compound; case; functional; ionization potential (IP) [eV]
melilite-type La2Be2GeO7; (201) slab; ML-DFT (r2SCAN); 5.90